Machine-learned estimates follow: all values approximate what the named method would give, and none is a calculation or measurement. Some random noise has been added.

Our ML-predicted DFT (r2SCAN) estimate of the interface segregation energy (referenced to the dopant inside the semiconductor, negative if the best interface site attracts it) for an extra Al atom between lattice sites at the SiGe(100) face beneath a layer of Sc3Si5 (remark: an idealized interface) is about -2.4 eV.
The ML-predicted DFT (r2SCAN) functional places the interface segregation energy for one Mn atom in an interstitial position at the interface of Si(100) with an overlayer of La5Si3 (remark: an idealized interface) at -2.0 eV.
[ML-predicted DFT (r2SCAN)] The segregation energy (negative when the best interface site is more stable than a site inside the semiconductor) for PdIn on Ge(100) with interstitial Li at the interface (remark: an idealized interface) is -0.58 eV.
As for an interface between Re2P (relaxed from COD 9009204) and Si(100) containing As on the Si sublattice (remark: an idealized interface), the interfacial segregation energy (energy at the preferred interface site, taking the semiconductor interior as zero) with ML-predicted DFT (r2SCAN) comes out at about -0.9 eV.
As for an interface between V3Ir and Si(100) containing the Nb interstitial (remark: an idealized interface), the best-site segregation energy with ML-predicted DFT (r2SCAN) comes out at -3.3 eV.
If ML-predicted DFT (r2SCAN) is used for an extra Zr atom between lattice sites at the LaC2 (relaxed from COD 4124622)/Si(100) interface (remark: an idealized interface), the resulting dopant segregation energy is -1.0 eV.
According to ML-predicted DFT (r2SCAN), the interface segregation energy (referenced to the dopant inside the semiconductor, negative if the best interface site attracts it) for Ga at a site normally held by Ge at the interface between TaPd3 and Ge(100) (remark: an idealized interface) equals -0.7 eV.
Our ML-predicted DFT (r2SCAN) estimate of the solute segregation energy (energy with the dopant at its preferred interface site less that with it in the semiconductor) for In occupying one Si site at an interface site in the VN/Si(100) stack (remark: an idealized interface) is -1.1 eV.
For reference, the ML-predicted DFT (r2SCAN) segregation energy (minimum dopant energy over interface sites minus its energy within the semiconductor) for interstitial B placed at the La5Si3-on-Si(100) interface (remark: an idealized interface) is -2.85 eV.
What does ML-predicted DFT (r2SCAN) give for the segregation energy (best interface site versus semiconductor bulk, negative values favour pile-up) of a-Si0.7Ge0.3O2 on Si(100) with Te on a host lattice site at the interface (remark: an idealized interface; a learned potential made the glass)? about -2.09 eV.
